ML-RPBE gives a SbCrO<sub>3</sub>(100) slab in P2<sub>1</sub>/c an E<sub>ads</sub>(H) from RPBE of 0.4 eV.

ML-r²SCAN+U gives a neutral O vacancy in Y2Mo2O7 in Pnnm (O-rich) a ΔE<sub>f</sub> of 4.7 eV.

ML-r²SCAN+rVV10 gives a HgCd<sub>2</sub>S<sub>3</sub>(010) slab in Cc an E<sub>vac</sub> − E<sub>VBM</sub> of 6.2 eV.

ML-r2SCAN meta-GGA predicts that silicon dissolved at low concentration in Ti in P6<sub>3</sub>/mmc has a heat of solution with respect to the pure elemental solute of -1.4 eV.

ML-r²SCAN+rVV10 with HSE06 band edges predicts that a Fe<sub>2</sub>B(101) contact on NaBr(100) (remark: this method failed a lab check) has a Schottky barrier Φ<sub>n</sub> of 1.7 eV.

ML-r²SCAN+rVV10 with HSE06 band edges gives the monolayer ZrSe<sub>2</sub>/V(110) interface (remark: this method failed a lab check) a Schottky barrier Φ<sub>n</sub> of 0.4 eV.

ML-r²SCAN+rVV10 gives Cd3ZnSe4 in P-43m (remark: without LO-TO splitting) a top zone-centre optical mode of 203 1/cm.

ML-r2SCAN meta-GGA gives MgPtO3 in C2/m an orientation-averaged linear expansion coefficient α(300 K) of 6 ppm/°C.

ML-r²SCAN+rVV10 gives a-Al–Y–Hf–Ti–O (12.5 at.% Al, 8.9 at.% Y, 8.1 at.% Hf, 7.4 at.% Ti and 63.1 at.% O) (remark: a learned potential made the glass) a Young's modulus (Y) of 134 GPa.

ML-r2SCAN meta-GGA predicts that MoRh3 on 4H-SiC(0001) has an energy per unit interface area of 0.2 J/m^2.

an ML model of a learned potential predicts that amorphous (Al<sub>2</sub>O<sub>3</sub>)<sub>0.381</sub>(Ta<sub>2</sub>O<sub>5</sub>)<sub>0.314</sub>(SiO<sub>2</sub>)<sub>0.305</sub> has a mass density of 4.6 g/cm^3.

ML-HSE06 hybrid DFT gives amorphous Si<sub>14</sub>As<sub>37</sub>S<sub>49</sub> (at.%) (remark: a learned potential made the glass) an estimated electronic gap not counting tail states of 2.6 eV.

ML-r²SCAN+rVV10 predicts that In2S5 in C2/m has a K<sub>0</sub> of 27 GPa.

ML-r²SCAN+rVV10 gives amorphous Sb37Se43Hf20 (remark: a learned potential made the glass) a Young's modulus (Y) of 35 GPa.

ML-HSE06 hybrid DFT predicts that LuScGeO<sub>5</sub> in C2/c has an optical permittivity ε<sub>opt</sub> of 3.5.

ML-r2SCAN meta-GGA gives Zr<sub>2</sub>Si on an InAs(001) substrate an energy per unit interface area of 0.0 J/m^2.